crystal, method, remark, formation energy [eV per atom]
amorphous Mo66Ni34 oxide, ML-r2SCAN+rVV10, a learned potential made the glass, -2.14
non-crystalline La-Si-P-O (cation ratio La:Si:P = 47:38:15), ML-r2SCAN+rVV10, a learned potential made the glass, -3.33
amorphous Si75B25 oxynitride with 22% N, ML-r2SCAN+rVV10, a learned potential made the glass, -2.38
non-crystalline B-La-Hf-O (cation ratio B:La:Hf = 56:33:11), ML-r2SCAN+rVV10, a learned potential made the glass, -3.19
amorphous Al85Nb11La4 oxide, ML-r2SCAN+rVV10, a learned potential made the glass, -3.21
"amorphous iron-tantalum-phosphorus (65 at.% Fe, 24 at.% Ta and 11 at.% P)", ML-DFT (r2SCAN), a learned potential made the glass, -0.04
non-crystalline Hf-Nb-O (cation ratio Hf:Nb = 63:37), ML-r2SCAN+rVV10, a learned potential made the glass, -3.39
"non-crystalline germanium-arsenic-phosphorus-sulfur (12 at.% Ge, 45 at.% As, 4 at.% P and 39 at.% S)", ML-r2SCAN+rVV10, a learned potential made the glass, -0.05
"non-crystalline silver-arsenic-selenium (3 at.% Ag, 37 at.% As and 60 at.% Se)", ML-r2SCAN+rVV10, a learned potential made the glass, -0.02
amorphous Hf87Ga13 oxide, ML-r2SCAN+rVV10, a learned potential made the glass, -3.54
"amorphous zirconium-tungsten-niobium-copper (65 at.% Zr, 17 at.% W, 10 at.% Nb and 8 at.% Cu)", ML-DFT (r2SCAN), a learned potential made the glass, 0.16
amorphous Nb58W42 oxide, ML-r2SCAN+rVV10, a learned potential made the glass, -2.51
non-crystalline Si-Ca-Al-O (cation ratio Si:Ca:Al = 58:23:19), ML-r2SCAN+rVV10, a learned potential made the glass, -3.13
"non-crystalline molybdenum-copper-silicon (18 at.% Mo, 8 at.% Cu and 74 at.% Si)", ML-DFT (r2SCAN), a learned potential made the glass, 0.19
"amorphous molybdenum-tungsten-silicon (52 at.% Mo, 39 at.% W and 9 at.% Si)", ML-DFT (r2SCAN), a learned potential made the glass, 0.27
non-crystalline Cu₂HfN₂, ML-DFT (r2SCAN), a learned potential made the glass, -0.53
"amorphous iron-cobalt-silicon-boron (53 at.% Fe, 16 at.% Co, 6 at.% Si and 25 at.% B)", ML-DFT (r2SCAN), a learned potential made the glass, -0.04
non-crystalline Zr₁₃.₆Si₁₂.₉Hf₆.₈Ba₄.₅O₄₄.₁N₁₈, ML-r2SCAN+rVV10, a learned potential made the glass, -2.80
non-crystalline gallium-sulfur (27 at.% Ga and 73 at.% S), ML-r2SCAN+rVV10, a learned potential made the glass, -0.37
amorphous C49H33W18 at 1.818 g/cm³, ML-r2SCAN+rVV10, a learned potential made the glass, 0.21
non-crystalline SiC₂.₁₂₅, ML-DFT (r2SCAN), a learned potential made the glass, 0.35
non-crystalline Ta-La-Hf-O (cation ratio Ta:La:Hf = 48:31:21), ML-r2SCAN+rVV10, a learned potential made the glass, -3.44
non-crystalline (Ge₀.₆₃Hf₀.₃₇)O₂, ML-r2SCAN+rVV10, a learned potential made the glass, -2.43
amorphous Zr64La21Hf15 oxide, ML-r2SCAN+rVV10, a learned potential made the glass, -3.72